crystal; theory; remark; work of separation [J/m²]
fcc Cu(100) covered by cubic HoTl(110), fit 2; ML-r²SCAN+rVV10; this method failed a lab check; 2.62
tetragonal Cu2ZnSiTe4(001) covered by orthorhombic Mo2C(010); ML-r²SCAN+rVV10; this method failed a lab check; 2.14
orthorhombic InBr(010) covered by monoclinic La2Si2O7(001); ML-r²SCAN+rVV10; this method failed a lab check; 0.58
trigonal BaMg2P2(10-11) covered by tetragonal Ni3P(100); ML-r²SCAN+rVV10; this method failed a lab check; 1.70
cubic HfO2(111) covered by CsCl-type HoHg(111); ML-r²SCAN+rVV10; this method failed a lab check; 1.50
orthorhombic CrB(010) covered by trigonal Er2O2Se(0001); ML-r²SCAN+rVV10; this method failed a lab check; 2.32
chalcopyrite AgGaTe2(110) covered by orthorhombic K2Se3(010); ML-r²SCAN+rVV10; this method failed a lab check; 0.44
trigonal MgAl2C2(0001) covered by delafossite PtCoO2(01-12), fit 2; ML-r²SCAN+rVV10; this method failed a lab check; 1.91
cubic Y3Al5O12(110) covered by tetragonal MnF2(100); ML-r²SCAN+rVV10; this method failed a lab check; 1.62
Pn-3m Cu2O(110) on P2/c ScTaO4(110); ML-r²SCAN+rVV10; this method failed a lab check; 1.36
hexagonal MoTe2(0001) covered by cubic BP(111)B; ML-r²SCAN+rVV10; this method failed a lab check; 0.45
rock-salt HoN(100) covered by cubic SrF2(110); ML-r²SCAN+rVV10; this method failed a lab check; 0.78
cubic SrN2O6(100) covered by monoclinic NbSb2(001); ML-r²SCAN+rVV10; this method failed a lab check; 1.93
Fd-3m Pd13Te3(110) on Imma Ca3GeO(011); ML-r²SCAN+rVV10; this method failed a lab check; 2.56
orthorhombic Na2PtO2(001) covered by tetragonal TeO2(100); ML-r²SCAN+rVV10; this method failed a lab check; 0.83
tetragonal SrTiN2(001) covered by rock-salt NaI(100); ML-r²SCAN+rVV10; this method failed a lab check; 0.41